Neural-network predictions (not calculations).

compound & symmetry & theory & remark & r²SCAN bandgap including SOC [eV] \\
\hline
tetragonal Ba$_{5}$Sb$_{2}$OSe & P4/mmm, tetragonal & ML-r2SCAN+SOC & - & 0.6 \\
rhombohedral Mg$_{4}$H$_{16}$C$_{9}$S$_{2}$O$_{6}$ & R$\bar{3}$m, rhombohedral & ML-r2SCAN+SOC & - & 4.7 \\
triclinic C$_{20}$H$_{16}$F$_{8}$I$_{4}$O$_{4}$ & P$\bar{1}$, triclinic & ML-r2SCAN+SOC & - & 3.7 \\
monoclinic Tl$_{3}$BiAs$_{2}$S$_{3}$O$_{7}$ & P2$_{1}$/m, monoclinic & ML-r2SCAN+SOC & - & 2.3 \\
K2NaLuF6 & Fm-3m & ML-r2SCAN+SOC & - & 6.8 \\
monoclinic CaSc$_{3}$Al$_{9}$Co$_{2}$Te$_{14}$O$_{7}$ & P2$_{1}$, monoclinic & ML-r2SCAN+SOC & - & 0.9 \\
Li6MgTe4 & Fd-3m & ML-r2SCAN+SOC & - & 2.9 \\
rhombohedral Ba$_{3}$TlRhO$_{6}$ & R$\bar{3}$c, rhombohedral & ML-r2SCAN+SOC & - & 1.1 \\
monoclinic Rb$_{3}$HBrCl & P2$_{1}$/m, monoclinic & ML-r2SCAN+SOC & - & 3.8 \\
As2I2SeTe & Pm, No. 6 & ML-r2SCAN+SOC & - & 0.9 \\
monoclinic CsGeOS & P2$_{1}$/c, monoclinic & ML-r2SCAN+SOC & - & 3.1 \\
Ag2LiCuTe2 & Ibam & ML-r2SCAN+SOC & - & 0.5 \\
monoclinic NpYGeO$_{5}$ & C2/c, monoclinic & ML-r2SCAN+SOC & - & 1.2 \\
monoclinic MoTePo & P2/c, monoclinic & ML-r2SCAN+SOC & - & 0.2 \\
orthorhombic MgAlF$_{5}$ & P2$_{1}$2$_{1}$2$_{1}$, orthorhombic & ML-r2SCAN+SOC & - & 8.3 \\
monoclinic AgIn(SO$_{4}$)$_{2}$ & C2/m, monoclinic & ML-r2SCAN+SOC & - & 2.9 \\
tetragonal Sr$_{2}$Cu$_{2}$MgO$_{2}$Se$_{2}$ & I4/mmm, tetragonal & ML-r2SCAN+SOC & - & 1.3 \\
triclinic C$_{22}$H$_{24}$Bi$_{4}$O$_{4}$Ni & P$\bar{1}$, triclinic & ML-r2SCAN+SOC & - & 1.8 \\
Lu8BiSb7Te24 & P-1 & ML-r2SCAN+SOC & - & 0.7 \\
PrCl2F & P63/mmc & ML-r2SCAN+SOC & 4f levels left out & 5.1 \\
orthorhombic Li$_{2}$CaTiO$_{4}$ & Pnma, orthorhombic & ML-r2SCAN+SOC & - & 5.1 \\
orthorhombic Cs$_{2}$AgZn(SZrN)$_{5}$ & Pmn2$_{1}$, orthorhombic & ML-r2SCAN+SOC & - & 1.5 \\
CsRbTc2Te8 & I41/amd & ML-r2SCAN+SOC & - & 0.5 \\
triclinic C$_{10}$H$_{20}$O$_{4}$ & P$\bar{1}$, triclinic & ML-r2SCAN+SOC & - & 5.9 \\